These calculated values have been blurred a little, so none is exact

approximate HSE06 predicts that calcium replacing an aluminum atom paired with an oxygen atom occupying a nitrogen site in wurtzite AlN has a binding energy (attraction positive) for Ca_Al(-1) + O_N(+1) → Ca_Al–O_N(0) of 1.08 eV. approximate HSE06 predicts that one O atom in an interstitial position in the first coordination shell of the O_C substitutional defect in 4H-SiC has a binding energy when E_F lies at the conduction band's bottom of 3.43 eV. approximate HSE06 predicts that a vacancy on the Ge site beside a B_Ge substitution in zinc-blende SiGe (F-43m) (an ordered alloy) (remark: B_Ge–v_Ge(-1) can rearrange into a lower defect; v_Ge(0) can rearrange into a lower defect) has a binding energy of the -1 complex of 0.48 eV. approximate HSE06 gives O on the Se site beside Nb on the W site in bulk 2H-WSe2 a binding energy, neutral complex from neutral partners of 0.48 eV. approximate HSE06 gives the La-on-Hf substitution directly beside C on the O sublattice in monoclinic HfO2 an energy released by the reaction C_O(0) + La_Hf(-1) → C_O–La_Hf(-1) of 0.74 eV. approximate HSE06 gives the nearest-neighbour configuration of the Na-on-Ca substitution and one O atom in place of a host F atom in fluorite CaF2 a stabilization energy of the pair in Na_Ca(-1) + O_F(0) → Na_Ca–O_F(-1) of -0.3 eV. approximate HSE06 predicts that S on C's site next to Sn on C's site in diamond (C) (remark: S_C–Sn_C(0) has rearranged away from the named sites; the host may rearrange around S_C–Sn_C(0); S_C–Sn_C(0) may not be converged) has a reaction energy gain for S_C(0) + Sn_C(0) → S_C–Sn_C(0) of 0.27 eV. approximate HSE06 gives a nearest-neighbor pair of interstitial H and C replacing an As atom in cubic BAs (F-43m) a charge-neutral pair binding energy of 2.95 eV.